Machine-learning estimates, not calculations

## HfO2 (Pca21), interstitial K next to interstitial Na
surrogate HSE06 results
Fermi-level-dependent binding energy at the host's own trapped hole's level: -0.04 eV

## SiC (P6$_3$mc), diffusion of C-site vanadium via C vacancies, 4H, q=+2
surrogate r²SCAN results
migration barrier: 5.33 eV

## wurtzite GaN, Hf occupying one Ga site adjacent to F on the N sublattice
estimated HSE06 results
remark: shallow levels aren't counted
transition level above valence band (+3/+1): 1.89 eV

## low quartz (SiO2), Fe substituting for Si as a nearest neighbour of substitutional As on the Si site
ML-predicted HSE06 results
remark: shallow levels aren't counted
transition level above valence band (0/-2): 5.34 eV

## α-Al2O3, F_O-Nb_Al complex
ML-HSE06 results
binding energy (positive if they attract) (between neutral defects): 1.85 eV

## monoclinic ZrO2 (P21/c), nearest-neighbor pair of Ti substituting for Zr and a P_O substitution
ML-estimated HSE06 results
remark: shallow levels aren't counted
transition level above valence band (+3/-1): 2.68 eV